Crystal, Symmetry, Case, Functional, Remark, Result
amorphous silicon lutetium oxynitride (Si0.77Lu0.23O1.084N0.534), -, -, ML-r2SCAN+rVV10, a learned potential made the glass, formation energy -2.4 eV/atom
Na4TeBr2, Cmmm, -, ML-r2SCAN+rVV10, -, mean electron effective mass 0.3 m_e
orthorhombic Cs2ThO3 (cesium thorate), Cmcm, (010) surface plane, ML-r²SCAN, -, ionization energy 2.9 eV
amorphous Ti46Ga34Ca20 oxynitride with 14% N, -, -, ML-r2SCAN+rVV10, a learned potential made the glass, density 4.1 g/cm³